Approximate values from a learned model.

compound & functional & remark & formation energy E$_f$ [eV per atom] \\
\hline
Si-La-Al-O-N glass (cation ratio Si:La:Al = 54:38:8, N/(N+O) = 0.31) & ML-r²SCAN+rVV10 & a learned potential made the glass & -2.72 \\
non-crystalline Co–Hf–Ta (79 at.% Co, 17 at.% Hf and 4 at.% Ta) & ML-r2SCAN & a learned potential made the glass & -0.03 \\